Properties predicted by machine learning

Q: What does ML-HSE give for amorphous Si16.2Al11La9.6O63.2 (remark: a learned potential made the glass)?
A: The estimated band gap Eg including band-tail states is 5.7 eV.